Rough figures, taken from calculations and perturbed at random

## sapphire (aluminium oxide), C(O)–Y(Al) center
approximate HSE results
remark: C_O–Y_Al(+6) may not be converged; C_O–Y_Al(+4) may not be converged; the host may rearrange around C_O–Y_Al(+4); the host may rearrange around C_O–Y_Al(+6)
transition level (+6/+4) above E_v: 0.61 eV